Estimated by a model fitted to DFT

[ML-estimated HSE06] HfZrO4 in Pc, Al on Zr's site next to S on O's site, an ordered alloy: pairing energy (energy released on pairing) for Al_{Zr}′ + S_{O}^{×} ⇌ (Al_{Zr}-S_{O})′ = 1.02 eV
[ML-estimated HSE06] low quartz (silicon(IV) oxide), defect pair of Na at the Si position and C at the O position (NaSi–CO): pairing energy (energy released on pairing) for EF at midgap = 4.31 eV